Machine-learning estimates, not calculations

compound & method & remark & work of separation [J/m²] \\
\hline
P-3m1 Zr5Te6 (10-10)/Pnma Ir3Si4 (100) & ML-r²SCAN+rVV10 & - & 1.8 \\
P-4m2 CdZnTe2 (112) [zincblende (110)]/P42/mnm GeO2 (110) & ML-r²SCAN+rVV10 & - & 0.8 \\
Pnma Co2Si (101)/R-3m Sb (0001) & ML-r²SCAN+rVV10 & - & 2.1 \\
Fm-3m Ac (111)/Pnma Sr2Si (100) & ML-r²SCAN+rVV10 & this method failed a lab check: work of separation & 0.9 \\